Approximate values from a learned model for possibly hypothetical materials (not calculations)

## Nb2Cd3Bi2O13 in P-1
ML-r2SCAN results
static εr: 31.2

## Cs2YGaBr6 in P21/c
ML-r²SCAN+rVV10 results
remark: without LO-TO splitting
highest Γ-point phonon frequency: 207 cm-1

## CsLaMnCl6 in P312
ML-r²SCAN+U+rVV10 results
hole mass: 17.5 m0

## Mg21Zr2Se16S8 in P63/mmc, (10-13)-oriented surface
ML-r2SCAN results
VBM depth below vacuum: 4.06 eV

## SiP4Cs7 in P-3m1
ML-HSE06 results
predicted band gap Eg: 0.00 eV

## Hf3Tl deposited on a-HfO2
ML-r2SCAN results
remark: a learned potential made the glass
W_sep (unrelaxed): 2.82 J/m^2

## Ti(0001)/ML InSe
ML-r²SCAN+rVV10 with HSE06 band edges results
remark: this method failed a lab check
n-type Schottky barrier height: 0.99 eV

## MgGeP2 in Pna21, V(Ge) defect, growth conditions most conducive to defect formation
ML-r²SCAN with HSE06 band edges results
remark: further charges may be stable
formation energy (EF = Eg/2): 2.03 eV

## Na9RhSi6O18 in Pc, (100)-oriented surface, from the bulk band edges
ML-r2SCAN results
VBM depth below vacuum: 4.08 eV

## Ag3HgVO4 in P1, (001) surface
ML-r2SCAN results
specific surface energy: 0.41 J/m^2

## MgNiO2 in Imma
ML-r²SCAN+U results
shear modulus G: 119 GPa

## Pd6CoGa2 in P-62m, cobalt–gallium anti-site defect pair, charge: 0
ML-r2SCAN results
defect formation energy E_form of a closely spaced antisite pair: 0.32 eV